According to ML-r²SCAN+rVV10, C16H13MnFN3O2S (space group P-1) has an electron band mass of 9.9 m_e.
According to ML-r²SCAN with HSE06's shift, non-crystalline hafnium silicon oxynitride (Hf0.72Si0.28O1.854N0.098) (remark: a learned potential made the glass; this method failed a lab check) has a predicted Tauc optical gap of 5.04 eV.
At the ML-r²SCAN level, the neutral Va_As defect in tetragonal MgAs2 (space group #92) (μ_As at the As-rich limit) shows a formation energy of 2.17 eV.
At the ML-r²SCAN level, the (1 0 0) triclinic CaZrF6 surface (space group #2) shows a surface formation energy of 0.31 J/m^2.
According to ML-r²SCAN, the (11-24) hexagonal MgRuB2 surface (space group #187) has a surface formation energy of 1.72 J/m^2.
At the ML-HSE06 level, monoclinic CaYb7Si2Te4 (space group #5) shows a predicted energy band gap of 0.77 eV.
At the ML-r²SCAN+rVV10 level, a film of Ag(001) on K-terminated KMgF3(001) (remark: this method failed a lab check) shows a work of separation W_sep of 0.30 J/m^2.
At the ML-r²SCAN+rVV10 with HSE06 band edges level, a Cr(111) contact on CuCl(110) (remark: this method failed a lab check) shows an n-type barrier height of 1.14 eV.
According to ML-r²SCANh, double perovskite Ca2InOsO6 has a predicted energy band gap of 2.10 eV.
At the ML-r²SCAN level, tetragonal GeV3O9 (space group #90) shows an electron band mass of 5.4 m_e.
At the ML model of a learned potential level, amorphous Si19Ga17Se64 shows a specific mass of 3.71 g/cm^3.
At the ML-r²SCAN with HSE06's shift level, amorphous Si66Zr34 oxynitride with 18% N (remark: a learned potential made the glass; this method failed a lab check) shows a predicted Tauc optical gap of 4.41 eV.
According to ML-r²SCAN, triclinic Co4Ga5 (space group #2) has a predicted energy band gap of 0.00 eV.
At the ML-r²SCAN+rVV10 level, monolayer α-In2Se3 (octahedral In down) on Zr(0001) shows an ideal work of separation (unrelaxed) of 6.28 J/m^2.
According to ML-r²SCAN with HSE06 band edges, the ZnTe(001)–RuB2 interface (remark: this method failed a lab check) has an n-type barrier height of 1.16 eV.
According to ML-optB86b-vdW, Sc2S (space group P-3m1) has a predicted energy band gap of 0.00 eV.